Neural-network predictions for known or invented materials (not simulated directly)

With ML-DFT-r2SCAN, we obtain for HfMo on amorphous HfSiO4 (remark: a learned potential made the glass) an unrelaxed work of separation of 2.69 J/m2.